Output of a DFT surrogate for materials that may not exist (not first-principles results):

Calculations on Al₆Ge₅ (10-11) [R-3c] on CaGe₂O₅ (10-1) [P-1] with ML-r²SCAN+rVV10 with HSE06 band edges yield a hole barrier from Al₆Ge₅ into CaGe₂O₅ of 3.45 eV.
With ML-r²SCAN+rVV10 with HSE06 band edges, we obtain for MgCN₂ (01-12) [R-3m] on MgSe (100) [Fm-3m] a hole barrier from MgCN₂ into MgSe of -1.64 eV.
With ML-r²SCAN+rVV10 with HSE06 band edges, we obtain for R-3m Ba3As2O8(0001) on Pnma PbCl2(100) a hole barrier from Ba₃As₂O₈ into PbCl₂ of 2.36 eV.
Calculations on Se (10-10) [P3₁21] on La₂TiO₅ (001) [Pnma] with ML-r²SCAN+rVV10 with HSE06 band edges yield a hole barrier from Se into La₂TiO₅ of 1.41 eV.
Calculations on CuBS₂ (110) [I-42d] on ZnSe (100) [F-43m], fit 2 with ML-r²SCAN+rVV10 with HSE06 band edges yield a hole barrier from CuBS₂ into ZnSe of -0.51 eV.
Calculations on Rb₂HgO₂ (001) [I4/mmm] on CaPdF₆ (01-12) [R-3] with ML-r²SCAN+rVV10 with HSE06 band edges yield a hole barrier from Rb₂HgO₂ into CaPdF₆ of 2.96 eV.
With ML-r²SCAN+rVV10 with HSE06 band edges, we obtain for CoAl₂O₄ (100) [Fd-3m] on LiF (100) [Fm-3m] a hole barrier from CoAl₂O₄ into LiF of 2.40 eV.
Calculations on CeO₂ (111) [Fm-3m] on ZnF₂ (100) [P4₂/mnm], fit 3 with ML-r²SCAN+rVV10 with HSE06 band edges yield a hole barrier from CeO₂ into ZnF₂ of 1.75 eV.
With ML-r²SCAN+rVV10 with HSE06 band edges, we obtain for BaSrTi₂O₆ (110) [I4mm] [perovskite (100)] on NaCl (100) [Fm-3m] a hole barrier from BaSrTi₂O₆ into NaCl of 0.23 eV.
Calculations on SrGd₂O₄ (001) [Pnma] on NbBO₄ (110) [I4₁/amd] with ML-r²SCAN+rVV10 with HSE06 band edges (remark: 4f levels left out) yield a hole barrier from SrGd₂O₄ into NbBO₄ of 1.08 eV.
With ML-r²SCAN+rVV10 with HSE06 band edges, we obtain for BaSe (100) [Fm-3m] on InSb (100) [F-43m], fit 2 a hole barrier from BaSe into InSb of -1.81 eV.
Calculations on AlGaAs₂ (001) [P-4m2] [zincblende (100)] on RbLaSe₂ (10-14) [R-3m] with ML-r²SCAN+rVV10 with HSE06 band edges yield a hole barrier from AlGaAs₂ into RbLaSe₂ of 1.16 eV.